Surrogate-model predictions

Task: estimate the ML-DFT-HSE06 result for a defect pair of iodine at the oxygen position and lanthanum at the hafnium position in monoclinic HfO2.
Answer: binding energy (positive if they attract) (I_O(+3) + La_Hf(+1) → I_O–La_Hf(+4)) 1.68 eV